Surrogate-model predictions

- monoclinic NbAs$_2$(10$\bar{1}$)/rhombohedral Ti$_2$O$_3$(11$\bar{2}$0) interface: ML-predicted r2SCAN+rVV10 work of separation 1.2 J/m²
- hexagonal Zr$_2$InN(0001)/tetragonal Nb$_3$B$_2$(111) interface: ML-predicted r2SCAN+rVV10 work of separation 4.4 J/m²